ML-r2SCAN+rVV10 with HSE06 band edges predicts that the rhombohedral CuAlO2(11-20)/hexagonal WSe2(0001) heterojunction, lattice match 2 has a valence offset (film less substrate) of -0.31 eV.